Every entry in this file is a machine-learned estimate of what the listed functional would return, not a calculated or measured result. Some random noise has been added.

For 4H-SiC with a single C vacancy sitting right next to a single Pt atom replacing Si (remark: all defects neutral), the ML-estimated HSE06 binding energy is about 5.88 eV.
The ML-estimated HSE06 binding energy (cost of moving the two defects far apart, all species neutral) for the vanadium interstitial as a nearest neighbour of interstitial Zn in InGaZnO4 is -0.6 eV.
Question: For substitutional Ga on the Mo site and an interstitial Na atom side by side in bulk 2H-MoS2, what is the defect binding energy (pair and separate parts all uncharged, positive means bound) in ML-estimated HSE06? Answer: 1.2 eV.
Applied to the product of the Pd interstitial falling into a vacancy on the O sublattice in rutile SnO2 (remark: all defects neutral), ML-estimated HSE06 gives the defect-pair binding energy as 2.81 eV.
For a system consisting of α-quartz SiO2 with Mg on the Si sublattice sitting right next to one Na atom in an interstitial position, the ML-estimated HSE06 binding energy (drop in energy from two distant neutral defects to one neutral pair) is about 7.2 eV.
The ML-estimated HSE06 functional places the pair stabilization energy (energy saved by combining two neutral defects into a neutral complex) for Br at a site normally held by S with a single Cu interstitial as its nearest neighbour in ZnS (F-43m) at about 0.60 eV.
The ML-estimated HSE06 result for the defect binding energy (pair and separate parts all uncharged, positive means bound) of a complex of an interstitial Pt atom and Cl substituting for As at nearest-neighbour separation in InGaAs2 is about 1.1 eV.
Here the binding energy (neutral pair relative to its separate neutral parts, positive if bound) for the Sn_Ga substitutional defect paired with one C atom in an interstitial position at nearest-neighbour distance in wurtzite GaN is given by ML-estimated HSE06 as 2.2 eV.
The pairwise binding energy obtained with ML-estimated HSE06 for substitutional Sn on the N site as a nearest neighbour of Fe substituting for Si in Si2N2O (remark: all defects neutral) is about 4.4 eV.
Within the ML-estimated HSE06 approximation, the pair binding strength (energy by which the neutral pair lies below its separate neutral constituents) for the 1NN complex of a vacancy left by a missing O atom with Ga substituting for Y in bixbyite Y2O3 takes the value about 1.1 eV.
The ML-estimated HSE06 result for the neutral-state binding energy of the first-neighbour pair formed by the Ag interstitial and Sb substituting for O in α-Al2O3 is 4.5 eV.
For the binding energy (separated minus paired, all defects neutral) for interstitial Pt and Pd at an interstitial site side by side in tetragonal SrTiO3, the ML-estimated HSE06 value is 0.71 eV.
For the pair stabilization energy (energy saved by combining two neutral defects into a neutral complex) for a complex of Ru at an interstitial site and the La_Al substitutional defect at nearest-neighbour separation in θ-Al2O3, the ML-estimated HSE06 value is 0.4 eV.
The neutral binding energy (referenced to the two isolated neutral defects, positive if pairing is favoured) obtained with ML-estimated HSE06 for Br occupying one N site as a nearest neighbour of Ag at a site normally held by Si in β-Si3N4 is 7.1 eV.
Note that the ML-estimated HSE06 pair stabilization energy (energy saved by combining two neutral defects into a neutral complex) for Ta at an interstitial site with P on the Se sublattice as its nearest neighbour in bulk 2H-WSe2 is about 2.44 eV.
